GaSb [P63mc], Se on Sb's site; ML-hybrid DFT (HSE06) (remark: further charges may be stable); transition level above valence band (+1/0): 0.68 eV